# A fitted model's guesses for known or invented materials (not calculations)

When Sn3Ba2GeTe6 in P-1 is calculated with ML-r²SCAN+rVV10, the formation energy is -0.80 eV per atom.
When Ca5Cu2Ni7Pd4Rh in P2/m is calculated with ML-r2SCAN meta-GGA, the plasma frequency is 2.98 eV.
We ran ML-r2SCAN meta-GGA on InTaIr2(100) surface in C2/m and found that its surface energy is 1.47 J/m².
We ran ML-r2SCAN meta-GGA on the amorphous SiO2/HfO2 interface modified by an oxide layer of 75 at.% La and 25 at.% W on a cation basis (remark: a learned potential made the glass; this method failed a lab check; the HfO2 is largely crystalline) and found that its threshold shift is -0.503 V.